Calculated results with some random noise added

According to approximate HSE06, a complex of substitutional F on the O sublattice and N in place of one O atom in zircon-type HfSiO4 (remark: F_O–N_O(+5) may not be converged; the host may rearrange around F_O–N_O(+5)) has a +5/+3 level relative to the VBM of 0.52 eV.
At the approximate HSE06 level, the Si_Hf-W_Hf pair in monoclinic HfO2 shows a binding energy (positive if they attract) (Si_Hf(-1) + W_Hf(0) → Si_Hf–W_Hf(-1)) of -0.09 eV.
According to approximate HSE06, the +2 state of Ru atom at an interstitial site in 3C-SiC has a migration barrier (in all three dimensions) of 3.8 eV.
At the approximate r2SCAN level, interstitial vanadium diffusion in β-silicon nitride (doubly positive, unpaired electrons: 3) shows a barrier to migration in the [0 0 1] direction of 0.81 eV.
According to approximate HSE06, a single Al atom replacing Zr adjacent to the Ca-on-Zr substitution in monoclinic ZrO2 (space group P21/c) (remark: the host may rearrange around Al_Zr–Ca_Zr(0); the host may rearrange around Al_Zr–Ca_Zr(-1)) has a 0/-1 ionization level above the VBM of 0.18 eV.
At the approximate HSE06 level, F substituting for O immediately neighbouring the Sn-on-In substitution in InGaZnO4 (space group P2/m) (an ordered alloy) shows a pair binding energy (F_O(+1) + Sn_In(+1) → F_O–Sn_In(+2)) of -0.17 eV.
At the approximate HSE06 level, the nearest-neighbour pair of a single N vacancy and C at a site normally held by N in cubic BN (remark: C_N–v_N can rearrange into a lower defect; v_N can rearrange into a lower defect) shows a pair binding energy (C_N(-1) + v_N(-1) → C_N–v_N(-2)) of -0.05 eV.
At the approximate HSE06 level, a nearest-neighbor pair of a Ti_Ga substitution and Be on the Ga site in beta-Ga2O3 (space group C2/m) shows a E_B (neutral) of 2.87 eV.
According to approximate HSE06, the Mo monovacancy and a vacancy on the Mo sublattice on neighbouring sites in 2H-MoS2 (remark: v_Mo–v_Mo(-3) may not be converged; v_Mo–v_Mo can rearrange into a lower defect; v_Mo(-3) may not be converged) has a binding energy (positive if they attract) (Fermi level at the conduction band's bottom) of 1.01 eV.
According to approximate HSE06, the nearest-neighbour pair of the Zr-on-Al substitution and Hf at a site normally held by Al in α-Al2O3 has a binding energy evaluated at the valence band's top of -0.29 eV.
According to approximate HSE06, C on Ga's site next to a vacancy of Ga in wurtzite GaN has a (0/-1) level measured from the valence band maximum of 1.19 eV.
According to approximate HSE06, a complex of As on the Ga site and an extra, interstitial H atom in zinc-blende GaAs has a binding energy (positive if they attract) (As_Ga(0) + H_i(+1) → As_Ga–H_i(+1)) of 1.27 eV.
At the approximate HSE06 level, Sc substituting for Hf and one Sc atom in place of a host Hf atom on neighbouring sites in HfZrO4 (space group Pc) (an ordered alloy) (remark: the host may rearrange around Sc_Hf–Sc_Hf(+1)) shows a +1/0 level relative to the VBM of 0.46 eV.
According to approximate HSE06, the Al_Si-Cu_i pair in quartz (SiO2) (space group P3221) has a neutral binding energy of 6.33 eV.
According to approximate HSE06, N on the Se sublattice and the H_i defect side by side in 2H-WSe2 has a binding energy (positive if they attract) (Fermi level at the valence band's top) of 1.81 eV.
According to approximate HSE06, the Si_La-V_O complex in hexagonal La2O3 (space group P-3m1) has a neutral binding energy of 0.85 eV.
At the approximate HSE06 level, a N interstitial beside a H atom at an interstitial site in 2H-AlN (remark: H_i–N_i(-4) may not be converged) shows a transition level below conduction band (-2/-4) of 0.12 eV.